Formula  Symmetry  Theory  Result
Aurivillius-phase calcium bismuth tantalate  Cmc2_1, #36  ML-r²SCAN  vibrational free energy at 1000 K -259 meV per atom
VFeRu6  P4/mmm, #123  ML-r²SCAN  elastic constant C13 218 GPa